Estimated by a model fitted to DFT

{"compound": "Pm-3m Ti3AlN(100) on P63/mmc Tl(0001)", "method": "surrogate r2SCAN+rVV10", "ideal work of separation (W_sep) [J m-2]": 1.62}
{"compound": "Pm-3n V3Si(100) on I4/mcm Ir3Si(001)", "method": "surrogate r2SCAN+rVV10", "ideal work of separation (W_sep) [J m-2]": 5.76}
{"compound": "trigonal Ta2C(0001)/fcc Ac(111)", "method": "surrogate r2SCAN+rVV10", "ideal work of separation (W_sep) [J m-2]": 2.93}
{"compound": "L12 NbRh3(110)/orthorhombic Sr2Nb2O7(010)", "method": "surrogate r2SCAN+rVV10", "remark": "this method failed a lab check: work of separation", "ideal work of separation (W_sep) [J m-2]": 1.79}
{"compound": "chalcopyrite MgGeP2(110)/cubic GaN(110)", "method": "surrogate r2SCAN+rVV10", "ideal work of separation (W_sep) [J m-2]": 1.42}
{"compound": "tetragonal Hf3Te2(001)/triclinic HfZrO4(001) [baddeleyite (001)]", "method": "surrogate r2SCAN+rVV10", "remark": "this method failed a lab check: work of separation", "ideal work of separation (W_sep) [J m-2]": 0.62}
{"compound": "D03 Fe3Al(100)/C15 MgCu2(110)", "method": "surrogate r2SCAN+rVV10", "ideal work of separation (W_sep) [J m-2]": 3.26}
{"compound": "cubic HoTl(110)/tetragonal ZnGeP2(100)", "method": "surrogate r2SCAN+rVV10", "remark": "this method failed a lab check: work of separation", "ideal work of separation (W_sep) [J m-2]": 2.08}